Formula	Theory	Result
Fm-3m CaO(100) on Pnma YCuS2(001), fit 2	ML-r2SCAN+rVV10 with HSE06 band edges	valence-band offset (CaO minus YCuS2) -0.22 eV
red lead (100) on zirconium trisulfide (001)	ML-r2SCAN+rVV10 with HSE06 band edges	valence-band offset (Pb3O4 minus ZrS3) 0.19 eV
copper zinc germanium sulfide (001) on yttrium iodide (0001)	ML-r2SCAN+rVV10 with HSE06 band edges	valence-band offset (Cu2ZnGeS4 minus YI3) 1.94 eV
P63mc ZnO(11-20) on P-421m BaSe3(100)	ML-r2SCAN+rVV10 with HSE06 band edges	valence-band offset (ZnO minus BaSe3) -1.29 eV